Estimated by a model fitted to DFT

Task: estimate the surrogate HSE06 result for Be on Sn's site next to Zn on Sn's site in rutile SnO2 (P42/mnm) (remark: shallow levels aren't counted).
Answer: charge-state transition level (+/0) under the CBM 2.45 eV

Q: What does ML-HSE06 give for B on Si's site next to interstitial O in alpha-quartz SiO2 (P3221)?
A: The pair binding energy (positive = bound) for B_Si⁻ + Oᵢ⁰ → (B_Si-Oᵢ)⁻ is 0.64 eV.

Q: What does estimated HSE06 give for B on Hf's site next to N on O's site in HfO2 (Pca21) (remark: shallow levels aren't counted)?
A: The charge-state transition level (3+/2+) referenced to the VBM is 1.85 eV.

Q: What does estimated HSE06 give for a defect pair of a C vacancy defect and an Ag-on-C substitution in 3C-SiC (F-43m, no. 216) (remark: shallow levels aren't counted)?
A: The charge-state transition level (2+/+) referenced to the VBM is 0.53 eV.

Task: estimate the ML-r2SCAN result for migration of the Y interstitial in zinc-blende BN (F-43m, no. 216) (q=+3).
Answer: migration barrier 2.77 eV

Q: What does surrogate r2SCAN give for migration of the Pt interstitial in MgO (q=+2)?
A: The migration barrier is 1.26 eV.

Q: What does ML-estimated HSE06 give for a defect pair of a Cl interstitial and Pt at a substitutional site in Si (remark: shallow levels aren't counted)?
A: The charge-state transition level (+/0) referenced to the VBM is 0.58 eV.

Task: estimate the ML-HSE06 result for a defect pair of a N interstitial and a Mo-on-Ga substitution in monoclinic Ga₂O₃ (remark: shallow levels aren't counted).
Answer: charge-state transition level (2+/+) referenced to the VBM 1.88 eV

Q: What does ML-estimated r2SCAN give for migration of the S interstitial in monoclinic ZrO₂ (P2₁/c, no. 14) (q=0)?
A: The migration barrier is 1.76 eV.

Q: What does estimated r2SCAN give for migration of the B interstitial in orthorhombic YF₃ (Pnma, no. 62) (q=-1)?
A: The migration barrier is 1.07 eV.

Q: What does estimated HSE06 give for a defect pair of an Y-on-Si substitution and a Nb-on-Si substitution in β-Si₃N₄?
A: The pair binding energy (positive = bound) for Nb_Si⁺ + Y_Si⁰ → (Nb_Si-Y_Si)⁺ is 0.45 eV.

Q: What does ML-predicted HSE06 give for a defect pair of a Ni interstitial and a Re-on-Sr substitution in tetragonal SrTiO₃ (I4/mcm, no. 140) (remark: shallow levels aren't counted)?
A: The charge-state transition level (0/−) referenced to the VBM is 3.35 eV.

Task: estimate the ML-HSE06 result for S on Sb's site next to Y on Ga's site in zinc-blende GaSb (F-43m).
Answer: pair binding energy (positive = bound) for EF = Ev + Eg/2 0.55 eV

Q: What does surrogate HSE06 give for a defect pair of a Si-on-Zn substitution and an I-on-Se substitution in ZnSe?
A: The pair binding energy (positive = bound) for neutral defects is 0.49 eV.

Q: What does surrogate HSE06 give for a defect pair of a Be interstitial and a Ge-on-Zn substitution in ZnO (remark: shallow levels aren't counted)?
A: The charge-state transition level (2+/+) referenced to the VBM is 2.18 eV.

Task: estimate the estimated HSE06 result for a defect pair of a Be interstitial and a Sn-on-Ga substitution in GaN.
Answer: pair binding energy (positive = bound) for Sn_Ga⁺ + Beᵢ²⁺ + 2 e⁻ → (Sn_Ga-Beᵢ)⁺ 0.06 eV

Task: estimate the estimated HSE06 result for a defect pair of a Si-on-O substitution and a B-on-Sc substitution in cubic Sc₂O₃ (Ia-3, no. 206).
Answer: pair binding energy (positive = bound) for B_Sc⁰ + Si_O²⁻ → (B_Sc-Si_O)²⁻ 2.22 eV

Q: What does ML-estimated HSE06 give for migration of the Mn interstitial in ordered zinc-blende InGaAs₂ (P-4m2, no. 115) (q=0)?
A: The migration barrier is 0.33 eV.

Task: estimate the ML-estimated HSE06 result for Sb on Hf's site next to interstitial Cu in HfZrO4 (Pc) (an ordered alloy) (remark: shallow levels aren't counted).
Answer: charge-state transition level (3+/2+) referenced to the VBM 2.08 eV

Task: estimate the ML-predicted HSE06 result for a defect pair of a Ge vacancy defect and a Cl-on-O substitution in alpha-quartz GeO₂.
Answer: pair binding energy (positive = bound) for Cl_O⁺ + Vac_Ge²⁻ → (Cl_O-Vac_Ge)⁻ 4.31 eV

Task: estimate the ML-HSE06 result for Mn on Al's site next to interstitial Na in wurtzite AlN (P63mc) (remark: shallow levels aren't counted).
Answer: charge-state transition level (+/0) referenced to the VBM 1.71 eV

Task: estimate the estimated HSE06 result for a defect pair of a Cu-on-W substitution and a C-on-S substitution in tungstenite (WS₂) (P6₃/mmc, no. 194).
Answer: pair binding energy (positive = bound) for C_S⁻ + Cu_W²⁻ → (C_S-Cu_W)³⁻ -0.45 eV

Task: estimate the ML-HSE06 result for a defect pair of a Cr interstitial and an I-on-O substitution in α-SnO (P4/nmm, no. 129).
Answer: pair binding energy (positive = bound) for neutral defects 0.16 eV

Task: estimate the surrogate HSE06 result for Cd on Zn's site next to Sc on Zn's site in zinc-blende ZnS (F-43m).
Answer: pair binding energy (positive = bound) for EF = Ev + Eg/2 0.12 eV

Task: estimate the ML-r2SCAN result for Te migration by the interstitial mechanism in MoS2 (P63/mmc) (bulk 2H, charge -2).
Answer: migration barrier 1.23 eV

Q: What does ML-predicted HSE06 give for a defect pair of a Cl-on-O substitution and an Al-on-Ce substitution in ceria (CeO₂) (remark: shallow levels aren't counted)?
A: The charge-state transition level (4+/2+) referenced to the VBM is 0.64 eV.

Q: What does estimated HSE06 give for a defect pair of a vanadium interstitial and a W-on-La substitution in hexagonal La₂O₃ (remark: shallow levels aren't counted)?
A: The charge-state transition level (2−/3−) referenced to the VBM is 4.85 eV.

Q: What does ML-predicted HSE06 give for a defect pair of a Si-on-Ge antisite and a C-on-Si substitution in zinc-blende SiGe (compositionally ordered alloy)?
A: The pair binding energy (positive = bound) for C_Si⁰ + Si_Ge⁰ → (C_Si-Si_Ge)⁰ is 0.18 eV.

Task: estimate the surrogate HSE06 result for a defect pair of an O interstitial and a Li interstitial in Ge.
Answer: pair binding energy (positive = bound) for Liᵢ⁺ + Oᵢ⁰ → (Liᵢ-Oᵢ)⁺ 0.38 eV

Q: What does surrogate HSE06 give for a defect pair of a Zr-on-Al substitution and a F-on-O substitution in θ-Al₂O₃ (C2/m, no. 12) (remark: shallow levels aren't counted)?
A: The charge-state transition level (0/−) referenced to the VBM is 5.89 eV.

Q: What does ML-predicted HSE06 give for a defect pair of a Cu interstitial and a Ba-on-In substitution in InP?
A: The pair binding energy (positive = bound) for neutral defects is 1.58 eV.

Q: What does ML-predicted HSE06 give for Ga on Hf's site next to P on O's site in HfSiO4 (I41/amd) (remark: shallow levels aren't counted)?
A: The charge-state transition level (−/2−) referenced to the VBM is 3.49 eV.